film of Al(001) on LiCl(001) (rock salt structure) by ML-r2SCAN+rVV10 (remark: this method failed a lab check) => work of separation 0.21 J m-2
C₁₂H₁₂GaBrCdN₈ (P4/n, #85) by ML-r2SCAN+rVV10 => mh* 8.0 m_0